Compound	Theory	Remark	Result
β-Al1.5In0.25Ga0.25O3/β-AlGa0.75In0.25O3 heterojunction, pseudomorphic on β-Al0.5In0.5GaO3(001)	an ML model of a dielectric-dependent hybrid + spin-orbit coupling	this method failed a lab check	VBO (β-Al1.5In0.25Ga0.25O3 − β-AlIn0.25Ga0.75O3) -0.14 eV
Bi0.5Y0.5ScO3/Sr0.5Ba0.5TiO3 heterojunction, pseudomorphic on YScO3(001)	an ML model of a dielectric-dependent hybrid + spin-orbit coupling	this method failed a lab check	VBO (Y0.5Bi0.5ScO3 − Ba0.5Sr0.5TiO3) 0.68 eV
SrHfO3/CaZrO3 on LaScO3(001)	an ML model of a dielectric-dependent hybrid + spin-orbit coupling	this method failed a lab check	VBO (SrHfO3 − CaZrO3) -0.06 eV
LaSc0.75Al0.25O3/KTaO3 heterojunction, pseudomorphic on PbSnO3(001)	an ML model of a dielectric-dependent hybrid + spin-orbit coupling	this method failed a lab check	VBO (LaAl0.25Sc0.75O3 − KTaO3) -0.12 eV
β-AlGaO3/β-Ga0.5Al1.5O3 heterojunction, pseudomorphic on β-Al0.75Ga1.25O3(−201)	an ML model of a dielectric-dependent hybrid + spin-orbit coupling	this method failed a lab check	VBO (β-AlGaO3 − β-Al1.5Ga0.5O3) 0.19 eV
La0.5Y0.5Al0.75Sc0.25O3/BiScO3 heterojunction, pseudomorphic on SrSnO3(001)	an ML model of a dielectric-dependent hybrid + spin-orbit coupling	this method failed a lab check	VBO (La0.5Y0.5Al0.75Sc0.25O3 − BiScO3) -0.92 eV
β-Al0.5Ga1.5O3/β-Al1.5In0.5O3 on β-Al0.5Ga1.5O3(−201)	an ML model of a dielectric-dependent hybrid + spin-orbit coupling	this method failed a lab check	VBO (β-Al0.5Ga1.5O3 − β-Al1.5In0.5O3) -0.02 eV
NaTaO3/PbTi0.75Hf0.25O3 heterojunction, pseudomorphic on LSAT(001)	an ML model of a dielectric-dependent hybrid + spin-orbit coupling	this method failed a lab check	VBO (NaTaO3 − PbHf0.25Ti0.75O3) -1.59 eV
β-Al1.25Ga0.75O3/β-Al1.5In0.5O3 on β-Ga2O3(001)	an ML model of a dielectric-dependent hybrid + spin-orbit coupling	this method failed a lab check	VBO (β-Al1.25Ga0.75O3 − β-Al1.5In0.5O3) 0.05 eV
KTaO3/NaNb0.75Ta0.25O3 heterojunction, pseudomorphic on NdGaO3(001)	an ML model of a dielectric-dependent hybrid + spin-orbit coupling	this method failed a lab check	VBO (KTaO3 − NaTa0.25Nb0.75O3) -0.06 eV
BaTi0.75Sn0.25O3/Ba0.5Pb0.5Zr0.75Ge0.25O3 heterojunction, pseudomorphic on AgTaO3(001)	an ML model of a dielectric-dependent hybrid + spin-orbit coupling	this method failed a lab check	VBO (BaSn0.25Ti0.75O3 − Ba0.5Pb0.5Zr0.75Ge0.25O3) -0.77 eV
SrZrO3/PbHfO3 heterojunction, pseudomorphic on BaSn0.5Ti0.5O3(001)	an ML model of a dielectric-dependent hybrid + spin-orbit coupling	this method failed a lab check	VBO (SrZrO3 − PbHfO3) -1.24 eV
KSb0.5Nb0.5O3/La0.5Y0.5Al0.25Sc0.75O3 heterojunction, pseudomorphic on Ba0.5Pb0.5Zr0.5Ti0.5O3(001)	an ML model of a dielectric-dependent hybrid + spin-orbit coupling	this method failed a lab check	VBO (KNb0.5Sb0.5O3 − La0.5Y0.5Al0.25Sc0.75O3) -0.18 eV
LaScO3/NaTa0.5Sb0.5O3 on PbSn0.75Ti0.25O3(001)	an ML model of a dielectric-dependent hybrid + spin-orbit coupling	this method failed a lab check	VBO (LaScO3 − NaTa0.5Sb0.5O3) 0.33 eV
Ca0.5Pb0.5Hf0.5Ti0.5O3/NaSbO3 heterojunction, pseudomorphic on Ba0.5Pb0.5TiO3(001)	an ML model of a dielectric-dependent hybrid + spin-orbit coupling	this method failed a lab check	VBO (Ca0.5Pb0.5Hf0.5Ti0.5O3 − NaSbO3) 1.85 eV
AgTaO3/Pb0.5Ba0.5SnO3 heterojunction, pseudomorphic on Ba0.5Pb0.5TiO3(001)	an ML model of a dielectric-dependent hybrid + spin-orbit coupling	this method failed a lab check	VBO (AgTaO3 − Ba0.5Pb0.5SnO3) 0.43 eV